Throughout this document, values are a machine-learned model's estimates of what the named functional would produce, not calculations or measurements. Some random noise has been added.

Modelling Ru on Si's site next to interstitial Zr in diamond cubic Si (Fd-3m) with ML-estimated HSE06, one finds that the pair binding energy (neutral pair from neutral constituents, positive = bound) is 2.1 eV.
Going by ML-estimated HSE06, the binding energy (positive if they attract) (between neutral defects) for a Nb–Sn defect pair (Nb_{Si}–Sn_{Ge}) in zinc blende SiGe (an ordered alloy) should be -0.1 eV.
We report the ML-estimated HSE06 trap binding energy (last interstitial only, all species neutral, positive if trapped) for an interstitial N atom held at a cluster of four S substituted next to a vacancy in diamond-cubic Ge (Fd-3m) as about 1.5 eV.
Within the ML-estimated HSE06 approximation, the binding energy (positive if they attract) (between neutral defects) for a substitutional Ta atom neighboring a substitutional Ta atom in Si-I takes the value about 2.7 eV.
The entry for the fluorine-sulfur pair (FGe–SGe) in zinc blende SiGe (F-43m, modeled as an ordered alloy) records the ML-estimated HSE06 binding energy (positive if they attract) (between neutral defects) as 1.76 eV.
We report the ML-estimated HSE06 association energy for neutral pair from neutral constituents (positive means attraction) for the complex formed by a tungsten interstitial and substitutional barium on the silicon site in zinc-blende Si₀.₅Ge₀.₅ (an ordered alloy) as 2.4 eV.
The ML-estimated HSE06 vacancy-dopant cluster binding energy (amount by which the neutral cluster lies below all its isolated neutral parts) for the vacancy-centred BeSeV cluster in Si is 4.50 eV.
For the Na–Ag complex (Na_i–Ag_Ge) in germanium, the binding energy (positive if they attract) (between neutral defects) at the ML-estimated HSE06 level of theory is about 1.4 eV.
The table lists the ML-estimated HSE06 interstitial detachment energy (cost of moving the added interstitial far from the cluster, all species neutral) for an extra Pt atom between lattice sites held at a vacancy with three Ge on neighbouring lattice sites in silicon-I as 4.3 eV.
In this work, the trapping energy (energy released when the neutral cluster binds one more neutral interstitial) for Al at an interstitial site trapped by the S4V complex in diamond cubic Si (Fd-3m) at the ML-estimated HSE06 level is 1.36 eV.
ML-estimated HSE06 puts the binding energy (positive if they attract) (between neutral defects) for S on a lattice site next to a Na interstitial (S_{Si}–Na_{i}) in diamond cubic silicon (Fd-3m, no. 227) at about 0.5 eV.
Based on ML-estimated HSE06, the E_bind for neutral defects (energy cost of separating the pair) for a Mn_i-Ge_Si pair in silicon-I is estimated at about 0.3 eV.
Turning to the (Agᵢ–H_Ge) defect complex in zinc-blende SiGe (F4̄3m, #216, compositionally ordered alloy), the ML-estimated HSE06 E_bind (neutral pair from neutral constituents, positive if bound) amounts to 3.1 eV.
This section concerns C_Si–Ruᵢ in Si-I, whose binding energy Eb (neutral pair from neutral constituents, positive = bound) in ML-estimated HSE06 is about 0.7 eV.
Entry for the Ta_i–Ag_i pair in Si: ML-estimated HSE06 binding energy of the complex (neutral pair from neutral constituents, positive means attraction) = about 0.87 eV.
The pairing energy (positive = bound) for neutral pair from neutral constituents that ML-estimated HSE06 assigns to the (Co_Ge–Cr_Ge) defect complex in Ge is 1.09 eV.
If ML-estimated HSE06 is used for a nearest-neighbor O_{i}–Li_{Si} pair in zinc-blende Si0.5Ge0.5 (an ordered alloy), the resulting binding energy of the complex for neutral defects (positive = bound) is about 1.46 eV.
The ML-estimated HSE06 functional places the trap binding energy (last interstitial only, all species neutral, positive if trapped) for the defect in diamond cubic Si (Fd-3m) made by adding an extra Cr atom between lattice sites to a vacancy whose nearest neighbours include two Ga at 2.6 eV.
